Surrogate-model predictions

Formula & Method & Remark & Work of separation (WoS) [J m-2] \\
\hline
L12 VRh$_3$(110)/hexagonal TlInS$_2$(0001) & ML-predicted r2SCAN+rVV10 & this method failed a lab check: work of separation & 1.85 \\
rhombohedral Zr$_3$O(10$\bar{1}$1)/orthorhombic LaScO$_3$(100) & ML-predicted r2SCAN+rVV10 & this method failed a lab check: work of separation & 1.81 \\